Machine-learning estimates, not calculations

ML-estimated r²SCAN+rVV10 run on magnesium fluoride (100)/bismuth(0001) interface (remark: this method failed a lab check: a work of adhesion's change between two substrates) finished: interfacial work of separation = 0.2 J/m2
ML-estimated r²SCAN+rVV10 run on molybdenum trioxide (100) grown on Ag₂BaSnS₄(100) finished: interfacial work of separation = 0.3 J/m2